Estimates from a network trained on simulations:

Compound & Symmetry & Method & Estimated energy band gap [eV] \\
\hline
monoclinic LiCs$_2$AsO$_3$ & P2$_1$/m, no. 11 & ML-r2SCAN & 3.76 \\